Machine-learning estimates, not calculations

MgH2(100)/Ba2ZrO4(110) interface by ML-estimated r2SCAN+rVV10 → ideal work of separation (W_sep) 1.1 J m-2
Th(100)/TiNiSn(100) interface by ML-estimated r2SCAN+rVV10 (remark: this method failed a lab check: work of separation) → ideal work of separation (W_sep) 2.6 J m-2
Mo5Si3(100)/CaH2(100) interface by ML-estimated r2SCAN+rVV10 (remark: this method failed a lab check: work of separation) → ideal work of separation (W_sep) 2.1 J m-2
Cu2SnTe3(010)/ZrSi2(001) interface by ML-estimated r2SCAN+rVV10 → ideal work of separation (W_sep) 1.1 J m-2
Zr3Te(110)/MgAl2C2(0001) interface by ML-estimated r2SCAN+rVV10 (remark: this method failed a lab check: work of separation) → ideal work of separation (W_sep) 3.2 J m-2
Au(111)/In(101) interface by ML-estimated r2SCAN+rVV10 → ideal work of separation (W_sep) 1.7 J m-2
Cd(0001)/NbIr3(110) interface by ML-estimated r2SCAN+rVV10 → ideal work of separation (W_sep) 3.2 J m-2
CaAg(001)/NiGe(101) interface by ML-estimated r2SCAN+rVV10 → ideal work of separation (W_sep) 2.1 J m-2
Zr5Ge3(10-10)/Mo2N(100) interface by ML-estimated r2SCAN+rVV10 → ideal work of separation (W_sep) 3.7 J m-2
Ag(001) on bismite-structured Bi2O3(−101) by ML-estimated r2SCAN+rVV10 (remark: this method failed a lab check: a work of adhesion's change between two substrates) → separation work 0.8 J m-2
TaC(100)/TlSbTe2(0001) interface by ML-estimated r2SCAN+rVV10 (remark: this method failed a lab check: work of separation) → ideal work of separation (W_sep) 0.5 J m-2
P4/mbm V3B2(100) on Pnma Mg2SiO4(101) by ML-estimated r2SCAN+rVV10 (remark: this method failed a lab check: work of separation) → ideal work of separation (W_sep) 2.8 J m-2
Tc(10-10)/Ta2N(0001) interface by ML-estimated r2SCAN+rVV10 → ideal work of separation (W_sep) 6.3 J m-2
CaF2(111)/ZrSe2(0001) interface by ML-estimated r2SCAN+rVV10 → ideal work of separation (W_sep) 0.3 J m-2
P-6m2 NbN(10-10) on F-43m TiCoSb(110) by ML-estimated r2SCAN+rVV10 (remark: this method failed a lab check: work of separation) → ideal work of separation (W_sep) 1.9 J m-2
MgNb2O6(010)/SiO2(100) (I-42d) interface by ML-estimated r2SCAN+rVV10 → ideal work of separation (W_sep) 1.6 J m-2
Ru2Si(001)/Au(100) interface by ML-estimated r2SCAN+rVV10 → ideal work of separation (W_sep) 2.8 J m-2
Pm-3m Ni3Si(100) on Fm-3m Pd(111) by ML-estimated r2SCAN+rVV10 → ideal work of separation (W_sep) 4.7 J m-2
LaGa2(10-11)/PtCoO2(01-12) interface by ML-estimated r2SCAN+rVV10 → ideal work of separation (W_sep) 2.2 J m-2
AlB2-type YSi2(11-20)/Pa(101) interface by ML-estimated r2SCAN+rVV10 → ideal work of separation (W_sep) 2.7 J m-2
TbMg(100)/NbTe2(20-1) interface by ML-estimated r2SCAN+rVV10 → ideal work of separation (W_sep) 2.2 J m-2
Ti2Se(010)/HfTe2(0001) interface by ML-estimated r2SCAN+rVV10 → ideal work of separation (W_sep) 1.1 J m-2
1T'-MoTe2(001)/MgO2H2(0001) interface by ML-estimated r2SCAN+rVV10 (remark: this method failed a lab check: work of separation) → ideal work of separation (W_sep) 0.3 J m-2
Cs(100)/Cu3Au(111) interface by ML-estimated r2SCAN+rVV10 → ideal work of separation (W_sep) 1.2 J m-2